Machine-learning estimates, not calculations

When S migration by the interstitial mechanism in Al2O3 (C2/m) (θ-phase, charge +2) is calculated with estimated HSE06, the migration barrier is 0.73 eV. When Cl substituting for N adjacent to Mn substituting for Ga in α-gallium nitride is calculated with ML-predicted HSE06 (remark: shallow levels aren't counted), the transition level above valence band (+2/+1) is 0.7 eV. When S substituting for O adjacent to Sr substituting for Mg in rocksalt magnesium oxide is calculated with ML-HSE06 (remark: shallow levels aren't counted), the transition level above valence band (+1/0) is 0.84 eV. When Mg substituting for Si adjacent to H at an interstitial site in zirconium silicate (I4_1/amd) is calculated with ML-predicted HSE06, the binding energy (positive if they attract) (Mg_Si(-2) + H_i(+1) → Mg_Si–H_i(-1)) is 1.41 eV. We ran ML-predicted HSE06 on Se substituting for Si adjacent to a C monovacancy in 4H-silicon carbide and found that its binding energy (positive if they attract) (Se_Si(+1) + v_C(0) → Se_Si–v_C(+1)) is 3.11 eV. We ran ML-predicted HSE06 on Cu substituting for Hf adjacent to Mg substituting for Hf in monoclinic hafnium oxide (remark: shallow levels aren't counted) and found that its transition level below conduction band (0/-1) is 4.8 eV. When N migration by the interstitial mechanism in ZnO (P63mc) (wurtzite, charge -3) is calculated with estimated HSE06, the migration barrier is 1.68 eV. When As substituting for N adjacent to As substituting for N in wurtzite aluminum nitride is calculated with ML-HSE06, the binding energy (positive if they attract) (As_N(0) + As_N(0) → As_N–As_N(0)) is 0.03 eV. When Ga on O's site next to N on O's site in hexagonal La2O3 (P-3m1) is calculated with ML-HSE06, the binding energy (positive if they attract) (Fermi level at the conduction band's bottom) is -0.14 eV. We ran ML-predicted HSE06 on P substituting for Se adjacent to P substituting for W in 2H-tungsten diselenide (P6_3/mmc) and found that its binding energy (positive if they attract) (P_Se(-1) + P_W(-1) → P_Se–P_W(-2)) is -0.4 eV. We ran ML-estimated HSE06 on In substituting for Zn adjacent to W substituting for Zn in cubic zinc selenide and found that its binding energy (positive if they attract) (Fermi level at the valence band's top) is -0.59 eV. When In substituting for Y adjacent to an Y monovacancy in cubic yttrium oxide is calculated with ML-predicted HSE06, the binding energy (positive if they attract) (In_Y(0) + v_Y(0) → In_Y–v_Y(0)) is 0.44 eV. We ran surrogate HSE06 on B migration by the interstitial mechanism in GaP (F-43m) (zinc-blende, charge +3) and found that its migration barrier is 1.37 eV. We ran ML-estimated HSE06 on Hf substituting for B adjacent to Zr substituting for B in cubic boron arsenide and found that its binding energy (positive if they attract) (Fermi level at mid-gap) is -0.29 eV. When B substituting for W adjacent to a W monovacancy in 2H-tungsten disulfide (P6_3/mmc) is calculated with surrogate HSE06, the binding energy (positive if they attract) (Fermi level at mid-gap) is 0.5 eV. When P substituting for N adjacent to a N monovacancy in β-silicon nitride is calculated with ML-estimated HSE06 (remark: shallow levels aren't counted), the transition level above valence band (-1/-2) is 4.91 eV. When Mn substituting for Zr adjacent to Ti substituting for Hf in HZO (Pc) (ordered alloy structure) is calculated with ML-HSE06, the binding energy (positive if they attract) (Mn_Zr(+1) + Ti_Hf(0) → Mn_Zr–Ti_Hf(+1)) is 0.21 eV. We ran estimated HSE06 on Sc on Ge's site next to Sn on Ge's site in α-quartz GeO2 (P3121) and found that its binding energy (positive if they attract) (between neutral defects) is 0.17 eV. When In on B's site next to interstitial F in BN (F-43m) is calculated with ML-predicted HSE06, the binding energy (positive if they attract) (Fermi level at mid-gap) is 0.69 eV. We ran estimated HSE06 on Zn substituting for In adjacent to an O monovacancy in bixbyite indium oxide (Ia-3) and found that its binding energy (positive if they attract) (between neutral defects) is 3.15 eV. We ran surrogate HSE06 on P substituting for O adjacent to Cl at an interstitial site in beta-gallium oxide (C2/m) (remark: shallow levels aren't counted) and found that its transition level above valence band (-1/-2) is 4.05 eV. We ran ML-predicted HSE06 on Lu substituting for Be adjacent to H at an interstitial site in wurtzite beryllium oxide and found that its binding energy (positive if they attract) (Lu_Be(+1) + H_i(+1) → Lu_Be–H_i(+2)) is -0.42 eV. We ran ML-HSE06 on Li on Ti's site next to Nb on Ti's site in anatase TiO2 (I41/amd) (remark: shallow levels aren't counted) and found that its transition level above valence band (+2/+1) is 0.93 eV. We ran ML-predicted HSE06 on Nb substituting for Mo adjacent to Y substituting for Mo in 2H-molybdenum disulfide (P6_3/mmc) and found that its binding energy (positive if they attract) (Fermi level at the valence band's top) is -0.08 eV. We ran estimated HSE06 on Sc substituting for Si adjacent to Be at an interstitial site in α-quartz silica and found that its binding energy (positive if they attract) (Fermi level at the conduction band's bottom) is 0.57 eV. We ran ML-HSE06 on N substituting for O adjacent to Re substituting for Al in rhombohedral lanthanum aluminate and found that its binding energy (positive if they attract) (N_O(-1) + Re_Al(0) → N_O–Re_Al(-1)) is 0.36 eV. When N on O's site next to interstitial Co in InGaZnO4 (P2/m) (an ordered alloy) is calculated with estimated HSE06 (remark: shallow levels aren't counted), the transition level above valence band (+6/+2) is 0.42 eV. We ran ML-HSE06 on B substituting for Ga adjacent to Cl substituting for Sb in gallium antimonide-I (remark: shallow levels aren't counted) and found that its transition level above valence band (+2/+1) is 0.28 eV. We ran estimated HSE06 on As on In's site next to C on P's site in zinc-blende InP (F-43m) and found that its binding energy (positive if they attract) (between neutral defects) is 1.49 eV. We ran ML-estimated HSE06 on Au on Si's site next to Zn on Si's site in diamond cubic Si (Fd-3m) and found that its binding energy (positive if they attract) (Au_Si(0) + Zn_Si(-2) → Au_Si–Zn_Si(-2)) is 1.12 eV. When Cd substituting for Ti adjacent to Sn substituting for Ti in tetragonal strontium titanate (I4/mcm) is calculated with estimated HSE06 (remark: shallow levels aren't counted), the transition level above valence band (0/-2) is 0.82 eV. When B on Ga's site next to Ta on Ga's site in zinc-blende GaAs (F-43m) is calculated with ML-estimated HSE06 (remark: shallow levels aren't counted), the transition level above valence band (+1/0) is 0.9 eV.